Estimates, from a fitted model

For each compound: ML-estimated thermal conductivity [W/(m K)]; ML-estimated Debye temperature [K]; ML-estimated bulk modulus [gigapascals]; ML-estimated fusion temperature [K]
K0.95Rb0.05SbS2 1.29, 180, 17.8, 790
Ge0.997Li0.003Te (P63/mmc) 2.04, 220, 36.8, 890
HTlO 1.68, 140, 16.1, 540
LaGa<sub>0.51</sub>Si<sub>1.49</sub> 11.9, 350, 80, 1600
Sn<sub>4</sub>O<sub>9</sub> 90, 550, 208, 2200
RbPr<sub>2</sub>CoS<sub>5</sub> 0.97, 240, 46.4, 1500
ScAgS2 1.37, 260, 69, 1500
Rb<sub>3</sub>In<sub>2</sub>I<sub>9</sub> 0.360, 100, 10.8, 640
Y<sub>0.98</sub>Sc<sub>0.02</sub>VO<sub>4</sub> 9.2, 480, 134, 2100
K3Na6InSb4 0.96, 210, 21.1, 970
BeClF 4.16, 320, 16.2, 630
CoTiY 3.78, 270, 83, 1300
Sr<sub>3</sub>Pr<sub>2</sub>I<sub>3</sub>N<sub>11</sub> 1.79, 250, 45.2, 1100
Zn<sub>0.9</sub>Cd<sub>0.1</sub>S 6.6, 330, 75, 1700
Cd<sub>0.1</sub>Be<sub>0.9</sub>Te 11.7, 300, 61, 1600
V<sub>3</sub>P 9.5, 550, 204, 2000
Cs<sub>3</sub>Ba<sub>3.6</sub>Sr<sub>0.4</sub>C<sub>3</sub>O<sub>9</sub>F<sub>5</sub> 0.83, 240, 42.5, 1200
NaFe2S3 3.58, 250, 27.8, 1000
BeF<sub>3</sub>K 3.08, 350, 26.8, 800
CsNa5Se3 1.50, 220, 22.9, 1200
La<sub>4</sub>CBr<sub>2</sub>O<sub>7</sub> 2.09, 300, 78, 1800
Ti0.62Ni0.5Rh0.98Sn0.9 2.53, 300, 155, 1500
ZnSb<sub>2</sub>H<sub>12</sub> 2.33, 210, 9.6, 280
Cs4MgCl6 0.52, 160, 16.3, 870
HfBr4 0.90, 120, 11.7, 680
SBr<sub>4</sub> 0.98, 120, 8.6, 310
Er<sub>3</sub>Cd<sub>5</sub>O<sub>9</sub>Cl 2.24, 310, 124, 1800
HfZn 27.3, 280, 109, 1600
HoCu2S3SbO6 1.23, 300, 51, 1100
PtAs<sub>2</sub>Se<sub>7</sub> 2.09, 190, 29.3, 780
LiAlCoF7 3.19, 490, 53, 1000
Tl<sub>2</sub>BSe<sub>6</sub> 0.62, 140, 18.7, 690